tetragonal SrCu2O2 (space group I41/amd) by ML-PBE0 => high-frequency dielectric constant ε∞ 4.60
tetragonal Ac2Pd2O5 (space group P42/m) by ML-r²SCAN => high-frequency dielectric constant ε∞ 6.18
RbAg2FeV2O8 (space group P-1) by ML-r2SCAN+U and HSE06 => high-frequency dielectric constant ε∞ 4.26
rhombohedral Dy6WO12 (space group R-3) by ML-r²SCAN => r2SCAN high-frequency relative permittivity 4.25
orthorhombic CaCuMnO4 (space group Pmc21) by ML-HSE => high-frequency dielectric constant ε∞ 5.95
rhombohedral LiVO3 (space group R-3) by ML-r²SCAN => r2SCAN high-frequency relative permittivity 5.24
LaGdCuTiO6 (space group P1) by ML-HSE06, on the structure from r2SCAN+U => high-frequency dielectric constant ε∞ 4.92
orthorhombic BaCaSn (space group Pnma) by ML-r²SCAN => r2SCAN high-frequency relative permittivity 14.4